amorphous SiO2/HfO2 with an oxide layer of 50% Al and 50% Ti, at 3.6×10¹⁴ cations/cm² / ML-r2SCAN meta-GGA (remark: a learned potential made the glass; this method failed a lab check; the HfO2 is largely crystalline) / threshold voltage shift: 0.08 V
amorphous SiO2/HfO2 with an oxide layer of 50% La and 50% U / ML-r2SCAN meta-GGA (remark: a learned potential made the glass; this method failed a lab check; the HfO2 is largely crystalline) / threshold voltage shift: -0.33 V
amorphous SiO₂/HfO₂ stack with an oxide layer whose cations are 50% beryllium and 50% thulium / ML-r2SCAN meta-GGA (remark: a learned potential made the glass; this method failed a lab check; the HfO2 is largely crystalline) / threshold voltage shift: -0.13 V
amorphous SiO2/HfO2 with an oxide layer of 75% Be and 25% Nb / ML-r2SCAN meta-GGA (remark: a learned potential made the glass; this method failed a lab check; the HfO2 is largely crystalline) / threshold voltage shift: 0.09 V
SiO₂/HfO₂ (amorphous, dipole layer: Bi oxide) / ML-r2SCAN meta-GGA (remark: a learned potential made the glass; this method failed a lab check; the HfO2 is largely crystalline) / threshold voltage shift: -0.72 V
amorphous SiO₂/HfO₂ stack with an oxide layer whose cations are 50% aluminum and 50% lanthanum / ML-r2SCAN meta-GGA (remark: a learned potential made the glass; this method failed a lab check; the HfO2 is largely crystalline) / threshold voltage shift: -0.35 V
amorphous SiO₂/HfO₂ stack with an oxide layer whose cations are 75% boron and 25% dysprosium / ML-r2SCAN meta-GGA (remark: a learned potential made the glass; this method failed a lab check; the HfO2 is largely crystalline) / threshold voltage shift: -0.23 V
amorphous SiO₂/HfO₂ stack with an oxide layer whose cations are 50% strontium and 50% phosphorus / ML-r2SCAN meta-GGA (remark: a learned potential made the glass; this method failed a lab check; the HfO2 is largely crystalline) / threshold voltage shift: -0.68 V